Surrogate-model predictions

Within surrogate HSE06 hybrid DFT, a nearest-neighbor La(Sn)–Zn(Sn) pair in tetragonal tin(II) oxide is found to have an Eb (Fermi energy at the valence band edge, positive if bound) of 0.28 eV. A nearest-neighbor C(O)–Nb(Ti) pair in rutile titanium(IV) oxide [P42/mnm] was studied in ML-predicted HSE06 hybrid DFT, where its Eb (neutral defects, positive if bound) equals 0.86 eV.